{"formula": "RuAl(110) contact to 1L-MoTe2", "xc": "ML-r2SCAN+rVV10 with HSE06 band edges", "remark": "this method failed a lab check", "barrier height ΦBn [eV]": 0.68}